compound & space group & case & functional & remark & result \\
\hline
non-crystalline As$_{66}$Ge$_{11}$Se$_{23}$ & - & - & ML-r2SCAN+rVV10 & a learned potential made the glass & modulus of elasticity in tension 25 GPa \\
film of silver gallium telluride (101) on bismuth phosphate (10-10) & - & - & ML-r2SCAN+rVV10 with HSE06 band edges & - & band offset VBM(AgGaTe$_{2}$) − VBM(BiPO$_{4}$) 3.3 eV \\
PtMo$_{3}$Re$_{4}$ & Pm & - & ML-r²SCAN & - & B$_{0}$ 331 GPa \\
bismuth(0001)–monolayer MoSi$_{2}$N$_{4}$ interface & - & - & ML-r2SCAN+rVV10 & - & W$_{ad}$ (unrelaxed) 0.2 J/m^2 \\
Lu$_{2}$O$_{2}$Te & Fddd & - & ML-r²SCAN & - & m$_{h}$* 0.5 mₑ \\
film of lanthanum yttrium oxide (001) on calcium hexafluoroplatinate (01-12) & - & - & ML-r2SCAN+rVV10 with HSE06 band edges & - & band offset VBM(LaYO$_{3}$) − VBM(CaPtF$_{6}$) 1.9 eV \\
Na$_{2}$In$_{4}$S$_{3}$ & C2/m & missing Na atom & ML-r2SCAN with HSE06 band edges & further charges may be stable & (0/-) defect level above the top of the valence band 0.0 eV \\
amorphous Ni69Sr31 oxynitride with 50% N & - & - & ML-r2SCAN+rVV10 & a learned potential made the glass & dens. 5.2 g cm⁻³ \\
Y$_{4}$TiTaMo$_{4}$C$_{10}$ & R3m & - & ML-r²SCAN & - & predicted band gap 0.0 eV \\
amorphous P75Bi11Al8Ta6 oxide & - & - & ML-r2SCAN+rVV10 & a learned potential made the glass & dens. 3.5 g cm⁻³ \\
ZrPtGe(001) grown on Sr$_{2}$In$_{2}$O$_{5}$(100), coincidence cell 2 & - & - & ML-r2SCAN+rVV10 & this method failed a lab check & work of interfacial separation 2.9 J/m^2 \\
Al2Cu3 & Cmcm & (010) surface & ML-r²SCAN & - & E$_{ads}$ of OH (r2SCAN) -1.2 eV \\
Gd$_{4}$CuAgAu$_{2}$ & R-3m & - & ML-r²SCAN & - & B$_{0}$ 78 GPa \\
P-62m TaN(10-10) on Pnma BeAl2O4(101) & - & - & ML-r2SCAN+rVV10 & this method failed a lab check & work of interfacial separation 2.8 J/m^2 \\
YOF & Cmcm & - & ML-r2SCAN+U+rVV10 and HSE06 & - & low-frequency dielectric constant 9 \\
C$_{18}$H$_{13}$BF$_{2}$Cl$_{2}$O$_{3}$ & P-1 & - & ML-HSE06 & - & predicted band gap 3.1 eV \\
TlPbAlF$_{6}$ & P312 & - & ML-r2SCAN+U & - & electron band mass 0.9 mₑ \\
BiInTeSe$_{2}$ & P2$_{1}$/m & Bi-on-In antisite, in the growth regime where the defect forms most readily & ML-r2SCAN+rVV10 with HSE06 band edges & further charges may be stable & formation energy with the Fermi level at midgap 0.3 eV \\
Ba$_{2}$ZnGaRh$_{4}$ & Pmm2 & - & ML-PBEsol & - & room-temperature resistivity 43 μΩ cm \\
C$_{4}$H$_{8}$BNaO$_{4}$ & P2$_{1}$/m & - & ML-r2SCAN+rVV10 & - & E$_{form}$ -0.8 eV atom⁻¹ \\
non-crystalline 48.1In$_{2}$O$_{3}$–38.5SnO$_{2}$–13.3ZnO (mol%) & - & - & ML-r2SCAN+rVV10 & a learned potential made the glass & dens. 6.7 g cm⁻³ \\
film of In$_{5}$Cl$_{9}$(10-11) on ErNiSb(110) & - & - & ML-r2SCAN+rVV10 with HSE06 band edges & 4f levels left out & band offset VBM(In$_{5}$Cl$_{9}$) − VBM(ErNiSb) -2.9 eV \\
Ge/AlP on GaAs(001) & - & - & ML-HSE06 + SOC & this method failed a lab check & band offset VBM(Ge) − VBM(AlP) 1.5 eV \\
F in Cu at 700 K & - & - & ML-r²SCAN & - & grain-boundary segregation free energy ΔG$_{seg}$ -0.9 eV \\
SrBa$_{2}$SbN & P4/mmm & - & ML-r²SCAN & without LO-TO splitting & highest optical phonon frequency at Γ 254 1/cm \\
amorphous Zn55Mg45 oxynitride with 29% N & - & - & ML-r2SCAN+rVV10 & a learned potential made the glass & dens. 4.3 g cm⁻³ \\
Sr16PtSn7O32 & P2/m & (100) surface, from the bulk band edges & ML-r²SCAN & - & ionization potential (IP) 3.8 eV \\
Co$_{7}$H$_{7}$N$_{5}$O$_{2}$S & P-1 & - & ML-r2SCAN+rVV10 & - & m$_{h}$* 4 mₑ \\
C$_{14}$Li$_{28}$N$_{12}$O$_{10}$ & P-1 & - & ML-r2SCAN+rVV10 & - & m$_{h}$* 6 mₑ \\
Pb$_{2}$TaPuO$_{6}$ & I4/m & - & ML-HSE06 & - & predicted band gap 2.0 eV \\
non-crystalline 56SiO$_{2}$–19Al$_{2}$O$_{3}$–19HfO$_{2}$–6TiO$_{2}$ (mol%) & - & - & ML-r2SCAN+rVV10 & a learned potential made the glass & formation energy per atom -3.1 eV atom⁻¹ \\
Zn2Ge2As3P & C2 & Sb on Ge's site & ML-HSE06 & further charges may be stable & (0/-) defect level above the top of the valence band 1.4 eV \\